Estimated by a model fitted to DFT

Substitutional Li on the Si site next to one N atom in place of a host O atom in alpha-quartz SiO2 was studied in ML-HSE06 (remark: shallow levels aren't counted), where its transition level for -1/-2 relative to the VBM equals 4.74 eV. Within ML-estimated HSE06, a Fe_Hf substitution paired with a F atom at an interstitial site in monoclinic HfO2 is found to have a binding energy when E_F lies at mid-gap of -0.05 eV. Within ML-estimated HSE06, Fe on Ga's site next to Hf on Ga's site in wurtzite GaN [P63mc] is found to have a Fermi-level-dependent binding energy at mid-gap of 0.09 eV. Within estimated HSE06, the Si_In-N_i complex in zinc-blende InP [F-43m] is found to have a binding energy when E_F lies at the conduction band's bottom of 1.05 eV. Within estimated HSE06, a single Zr atom replacing Si and Zr at a site normally held by Si on neighbouring sites in Si2N2O [Cmc21] is found to have a binding energy for Zr_Si(-1) + Zr_Si(-1) → Zr_Si–Zr_Si(-2) of 0.44 eV. Within ML-predicted HSE06, the Sn-on-Zn substitution next to an interstitial Li atom in wurtzite ZnO is found to have a Fermi-level-dependent binding energy at the conduction band's bottom of 0.06 eV. Ta_int, q = +1 in AlAs [F-43m] (zinc-blende) was studied in estimated r2SCAN, where its migration barrier equals 1.82 eV. The +5 state of interstitial Sb in rhombohedral LaAlO3 was studied in ML-estimated r2SCAN, where its migration barrier equals 2.97 eV. Within ML-HSE06, the 1NN complex of B occupying one C site with F substituting for C in 4H-SiC is found to have a binding energy (positive if they attract) (B_C(-1) + F_C(+1) → B_C–F_C(0)) of 1 eV. Si on Se's site next to a vacancy of Zn in zinc-blende ZnSe was studied in ML-HSE06 (remark: shallow levels aren't counted), where its ε(+3/+2) − E_V equals 0.18 eV. Within ML-r2SCAN, Al migration by the interstitial mechanism in SiGe [F-43m] (ordered zinc-blende, charge -1) is found to have a migration barrier of 0.99 eV. The 1NN complex of substitutional Ga on the Al site with a single Sn atom replacing Al in wurtzite AlN [P63mc] was studied in ML-predicted HSE06, where its binding energy associated with Ga_Al(0) + Sn_Al(+1) → Ga_Al–Sn_Al(+1) equals 0 eV.